Machine-learning estimates, not calculations

C2/m Pt3Si(11-1) on Fm-3m Pt(111) was studied in estimated r2SCAN+rVV10, where its work of interfacial separation equals 3.86 J/m².
Within estimated r2SCAN+rVV10, cubic iridium (100) covered by cubic Laves phase MgCu2 (111) is found to have a work of interfacial separation of 4.76 J/m².
I4/mcm Co2B(101) on I4/mcm W5Si3(110) was studied in estimated r2SCAN+rVV10, where its work of interfacial separation equals 4.99 J/m².
Within estimated r2SCAN+rVV10, P-6m2 WC(10-10) on P-4m2 AlInP2(001) [zincblende (100)] (remark: this method failed a lab check: work of separation) is found to have a work of interfacial separation of 1.29 J/m².
Within estimated r2SCAN+rVV10, NaCl-type protactinium nitride (111) covered by hexagonal close-packed lutetium (10-11) is found to have a work of interfacial separation of 3.54 J/m².
Within estimated r2SCAN+rVV10, tetragonal copper gallium diselenide (110) covered by body-centered cubic tantalum (111) (remark: this method failed a lab check: work of separation) is found to have a work of interfacial separation of 2.92 J/m².
Within estimated r2SCAN+rVV10, body-centered cubic niobium (110) covered by rhombohedral trinickel diselenide (11-20) is found to have a work of interfacial separation of 4.23 J/m².
Within estimated r2SCAN+rVV10, C54 RuAl2 (101) covered by rhombohedral antimony (01-15) (remark: this method failed a lab check: work of separation) is found to have a work of interfacial separation of 1.44 J/m².
Within estimated r2SCAN+rVV10, hexagonal hafnium (0001) covered by antifluorite dirhodium phosphide (111) is found to have a work of interfacial separation of 4.07 J/m².
Pm-3m NbRh3(110) on Pm-3m PbTiO3(100) was studied in estimated r2SCAN+rVV10 (remark: this method failed a lab check: work of separation), where its work of interfacial separation equals 2.51 J/m².
Within estimated r2SCAN+rVV10, P4/mmm FePt(100) on P-421c Pd4Se(100) is found to have a work of interfacial separation of 3.63 J/m².
rhombohedral LiRhO2 (0001) covered by trigonal strontium metaantimonate (11-20) was studied in estimated r2SCAN+rVV10, where its work of interfacial separation equals 1.09 J/m².
tetragonal Ba2HfS4 (001) covered by cubic Laves phase MgCu2 (100) was studied in estimated r2SCAN+rVV10 (remark: this method failed a lab check: work of separation), where its work of interfacial separation equals 1.34 J/m².
Within estimated r2SCAN+rVV10, R-3m NaLuS2(0001) on P63mc PbI2(0001) is found to have a work of interfacial separation of 0.23 J/m².
Pm-3m Cu3Au(110) on Cmc21 SrBi2Ta2O9(100) was studied in estimated r2SCAN+rVV10 (remark: this method failed a lab check: work of separation), where its work of interfacial separation equals 1.31 J/m².
Within estimated r2SCAN+rVV10, orthorhombic YGe3 (010) covered by bcc chromium (100) is found to have a work of interfacial separation of 3.11 J/m².
hexagonal tantalum disilicide (0001) covered by cubic NiMnSb (111) was studied in estimated r2SCAN+rVV10, where its work of interfacial separation equals 3.33 J/m².
Within estimated r2SCAN+rVV10, I4/mcm CuAl2(110) on P63/mcm Zr5Al3C(0001) is found to have a work of interfacial separation of 3.76 J/m².
monoclinic tantalum diantimonide (001) covered by orthorhombic dinickel silicide (100) was studied in estimated r2SCAN+rVV10, where its work of interfacial separation equals 3.59 J/m².
Within estimated r2SCAN+rVV10, P6/mmm YSi2(10-10) on I-4 ZnGa2Te4(100) (remark: this method failed a lab check: work of separation) is found to have a work of interfacial separation of 0.4 J/m².
hexagonal Nb3Te4 (10-10) covered by cubic V3Sn (100) was studied in estimated r2SCAN+rVV10, where its work of interfacial separation equals 2.05 J/m².
tetragonal Nb5Te4 (110) covered by hexagonal beryllium (0001) was studied in estimated r2SCAN+rVV10, where its work of interfacial separation equals 1.05 J/m².
Within estimated r2SCAN+rVV10, tetragonal Bi2OS2 (001) covered by hexagonal copper aluminum oxide (10-10) is found to have a work of interfacial separation of 0.39 J/m².
Within estimated r2SCAN+rVV10, P4/mbm Hf3Si2(110) on P63/m Ti3Se4(10-10) is found to have a work of interfacial separation of 2.91 J/m².